Estimated by a model fitted to DFT

formula; system; method; remark; result
monoclinic gallia; aluminum substitutional on gallium next to manganese at an interstitial site; surrogate hybrid DFT (HSE06); shallow levels aren't counted; transition level above valence band (+3/+2) 1.37 eV
diamond cubic elemental silicon; chlorine at an interstitial site next to sodium at an interstitial site; ML-estimated hybrid DFT (HSE06); shallow levels aren't counted; transition level above valence band (+2/+1) 0.7 eV
ceria (cerium(IV) oxide); silicon substitutional on oxygen next to a tungsten substitutional on cerium; ML-estimated hybrid DFT (HSE06); shallow levels aren't counted; transition level above valence band (+4/+2) 1.94 eV
4H-carborundum; chlorine substitutional on carbon next to an oxygen substitutional on carbon; ML-estimated hybrid DFT (HSE06); shallow levels aren't counted; transition level above valence band (+5/+3) 0.49 eV